Approximate values from a learned model for possibly hypothetical materials:

Formula, Theory, Contact potential [eV]
Cmcm NbB(010) on Im-3m Ta(110), ML-r2SCAN+rVV10, -0.85
film of hexagonal CrSb(10-10) on monoclinic Pt5Se4(001), ML-r2SCAN+rVV10, -0.47
film of cubic CoSi(111) on hexagonal LaCu2(10-11), ML-r2SCAN+rVV10, 1.98
film of L10 MnPt(110) on bcc Li(111), ML-r2SCAN+rVV10, 1.79
film of cubic TaC(100) on tetragonal W5Si3(100), ML-r2SCAN+rVV10, -0.75
film of tetragonal MoO2(100) on cubic HoTl(111), ML-r2SCAN+rVV10, 2.95
film of bcc W(100) on α2-Ti3Al(0001), ML-r2SCAN+rVV10, 0.03
film of tetragonal Hf3Si2(100) on tetragonal NbTe4(100), ML-r2SCAN+rVV10, -1.44
film of antiperovskite Ti3InN(100) on L12 VIr3(110), ML-r2SCAN+rVV10, -0.98
R-3m PdCoO2(0001) on Im-3m W(110), ML-r2SCAN+rVV10, -0.38
film of cubic ScAl3(100) on orthorhombic Cr3C2(001), ML-r2SCAN+rVV10, -0.46
film of cubic ScS(100) on CrB-type TaB(010), ML-r2SCAN+rVV10, -1.71
film of tetragonal HfSiS(001) on hexagonal HfB2(10-11), ML-r2SCAN+rVV10, 0.39
film of hexagonal Ta3AlC2(0001) on hexagonal WB2(0001), ML-r2SCAN+rVV10, -0.08
film of AlB2-type YSi2(11-20) on hexagonal Cd(0001), ML-r2SCAN+rVV10, -0.01
"film of B2 TiTc(110) on orthorhombic TiSi(110), lattice match 4", ML-r2SCAN+rVV10, 0.53